ML-r²SCAN with HSE06's shift predicts that amorphous Ge32Te45O23 (remark: a learned potential made the glass; this method failed a lab check) has an estimated Eg (Tauc) of 1.01 eV.
ML-r²SCAN with HSE06's shift gives amorphous 65TeO2-31ZrO2-4BaO (mol%) (remark: a learned potential made the glass; this method failed a lab check) an estimated Eg (Tauc) of 3.76 eV.
ML-r²SCAN with HSE06's shift predicts that amorphous Al82Zr10Hf8 oxide (remark: a learned potential made the glass; this method failed a lab check) has an estimated Eg (Tauc) of 5.70 eV.
ML-r²SCAN with HSE06's shift gives amorphous Ti35Te46S19 (remark: a learned potential made the glass; this method failed a lab check) an estimated Eg (Tauc) of 1.31 eV.
ML-r²SCAN with HSE06's shift gives amorphous 32.3B2O3-25.2Y2O3-42.5HfO2 (mol%) (remark: a learned potential made the glass; this method failed a lab check) an estimated Eg (Tauc) of 5.98 eV.
ML-r²SCAN with HSE06's shift predicts that amorphous Al65As19Te16 (remark: a learned potential made the glass; this method failed a lab check) has an estimated Eg (Tauc) of 1.63 eV.
ML-r²SCAN with HSE06's shift predicts that amorphous Ba76Nb24 oxide (remark: a learned potential made the glass; this method failed a lab check) has an estimated Eg (Tauc) of 4.35 eV.
ML-r²SCAN with HSE06's shift gives amorphous Si0.6Zr0.18B0.13La0.09O1.375N0.344 (remark: a learned potential made the glass; this method failed a lab check) an estimated Eg (Tauc) of 4.62 eV.
ML-r²SCAN with HSE06's shift gives amorphous 58.8HfO2-34.2SiO2-7Y2O3 (mol%) (remark: a learned potential made the glass; this method failed a lab check) an estimated Eg (Tauc) of 5.82 eV.
ML-r²SCAN with HSE06's shift gives amorphous 22.3Y2O3-38.2ZrO2-34.4TiO2-5.1Al2O3 (mol%) (remark: a learned potential made the glass; this method failed a lab check) an estimated Eg (Tauc) of 4.49 eV.
ML-r²SCAN with HSE06's shift gives amorphous 46B2O3-54GeO2 (mol%) (remark: a learned potential made the glass; this method failed a lab check) an estimated Eg (Tauc) of 6.09 eV.
ML-r²SCAN with HSE06's shift predicts that amorphous Co45Al24La19Y12 oxide (remark: a learned potential made the glass; this method failed a lab check) has an estimated Eg (Tauc) of 4.17 eV.
ML-r²SCAN with HSE06's shift gives amorphous 28.2Al2O3-37.2BaO-17.9SiO2-16.7GeO2 (mol%) (remark: a learned potential made the glass; this method failed a lab check) an estimated Eg (Tauc) of 5.34 eV.
ML-r²SCAN with HSE06's shift gives amorphous Si0.89Ge0.11O0.898N0.735 (remark: a learned potential made the glass; this method failed a lab check) an estimated Eg (Tauc) of 4.65 eV.
ML-r²SCAN with HSE06's shift gives amorphous As32Ge24P9Te35 (remark: a learned potential made the glass; this method failed a lab check) an estimated Eg (Tauc) of 0.55 eV.
ML-r²SCAN with HSE06's shift predicts that amorphous Sb11In9Ge9Te71 (remark: a learned potential made the glass; this method failed a lab check) has an estimated Eg (Tauc) of 0.60 eV.